ML estimates for materials that may not exist (not simulated directly):

rhombohedral Tl3MnSb2Te6 (R-3m); ML-r2SCAN+rVV10; formation energy -0.29 eV/atom
monoclinic C14H10GeN6O4 (Cc); ML-r2SCAN+rVV10; formation energy -0.11 eV/atom